Predictions of a model fitted to DFT for real and hypothetical materials (not calculations)

With ML-r2SCAN+rVV10, we obtain for monoclinic S4Te3Y4 in C2/m an estimated dE_g/d ln V of 2.16 eV. Calculations on V2PS5O5 in P21212 with ML-r2SCAN+rVV10 yield an estimated dE_g/d ln V of 0.48 eV. With ML-DFT-r2SCAN, we obtain for orthorhombic HfS5Y2 in Pnma an estimated dE_g/d ln V of 1.43 eV. With ML-r2SCAN+rVV10, we obtain for As(SeO3)Cl in P-1 an estimated dE_g/d ln V of 0.99 eV. Calculations on hexagonal BaO7PdV2 in P6_3mc with ML-DFT-r2SCAN yield an estimated dE_g/d ln V of 0.89 eV. With ML-DFT-r2SCAN, we obtain for monoclinic BaF5Ga in C2/c an estimated dE_g/d ln V of -4.51 eV. With ML-r2SCAN+U, we obtain for trigonal InLaMo2O8 in P-3m1 an estimated dE_g/d ln V of 7.99 eV. Calculations on monoclinic C4H12AgNAs5 in Cc with ML-r2SCAN+rVV10 yield an estimated dE_g/d ln V of 0.91 eV. With ML-DFT-r2SCAN, we obtain for orthorhombic La3O28SmY12 in Pccn (remark: 4f levels left out) an estimated dE_g/d ln V of -0.36 eV. With ML-r2SCAN+rVV10, we obtain for monoclinic P8Pt9Rb2S35V2 in C2 an estimated dE_g/d ln V of 0.84 eV. With ML-DFT-r2SCAN, we obtain for Co2GeNb2O8 in C2/c an estimated dE_g/d ln V of 2.93 eV. Calculations on monoclinic Bi3FO14Pd5 in P2_1 with ML-DFT-r2SCAN yield an estimated dE_g/d ln V of -0.53 eV. With ML-r2SCAN+U, we obtain for tetragonal ordered K2.75Li0.25PtO4 in I-42m an estimated dE_g/d ln V of 0.32 eV. With ML-r2SCAN+rVV10, we obtain for rhombohedral LiSSbTe2 in R3m an estimated dE_g/d ln V of 0.90 eV. With ML-DFT-r2SCAN, we obtain for CaBe6TeP2O15 in P21 an estimated dE_g/d ln V of -3.07 eV. Calculations on rhombohedral CaMgTe2 in R-3m with ML-r2SCAN+rVV10 yield an estimated dE_g/d ln V of 2.25 eV. With ML-DFT-r2SCAN, we obtain for orthorhombic Ba2O4Zr in Pbam an estimated dE_g/d ln V of -0.62 eV. With ML-r2SCAN+rVV10, we obtain for tetragonal F4Pb in I4/mmm an estimated dE_g/d ln V of 0.54 eV. Calculations on trigonal Cs2F6Ti in P-3m1 with ML-DFT-r2SCAN yield an estimated dE_g/d ln V of -0.30 eV. With ML-r2SCAN+rVV10, we obtain for monoclinic At3NbO in C2 an estimated dE_g/d ln V of 1.04 eV. Calculations on MgHg2CdTe4 in I-42m with ML-r2SCAN+rVV10 yield an estimated dE_g/d ln V of -3.24 eV. Calculations on rhombohedral Mg6Mn3O11Zn2 in R-3m with ML-r2SCAN+U yield an estimated dE_g/d ln V of -4.04 eV. Calculations on triclinic C12H16Br6N2O4Ge2 in P-1 with ML-r2SCAN+rVV10 yield an estimated dE_g/d ln V of 0.83 eV. With ML-DFT-r2SCAN, we obtain for CdScS2F in P4/mmm an estimated dE_g/d ln V of 0.11 eV. With ML-DFT-r2SCAN, we obtain for trigonal AsN12Sc4Y7 in P3m1 an estimated dE_g/d ln V of 1.93 eV. With ML-DFT-r2SCAN, we obtain for monoclinic Ga2InN3 in Cc an estimated dE_g/d ln V of -5.07 eV. Calculations on tetragonal ordered Ca0.8Sr0.2O in I4/m with ML-r2SCAN+U yield an estimated dE_g/d ln V of 0.76 eV. With ML-DFT-r2SCAN, we obtain for rhombohedral Al3As6O24Te in R3 an estimated dE_g/d ln V of -0.54 eV. With ML-r2SCAN+U, we obtain for NaVH3NiP2O10 in C2/c an estimated dE_g/d ln V of 0.75 eV. Calculations on rhombohedral Ca3LiNbO6 in R-3c with ML-DFT-r2SCAN yield an estimated dE_g/d ln V of -0.22 eV. Calculations on trigonal Cl2Cu3H6MgO6 in P-3m1 with ML-r2SCAN+rVV10 yield an estimated dE_g/d ln V of -0.08 eV. Calculations on monoclinic B3H12NaZn in P2_1/c with ML-DFT-r2SCAN yield an estimated dE_g/d ln V of 1.27 eV.